Predictions of a model fitted to DFT (not first-principles results)

[ML-r²SCAN+rVV10 and HSE06] monoclinic Ba2Sr5Sc2O13 [C2/c, No. 15]: electronic permittivity = 3.47
[ML-r²SCAN and HSE06] trigonal Sr6N3Br2F [P-3m1, No. 164]: electronic permittivity = 4.21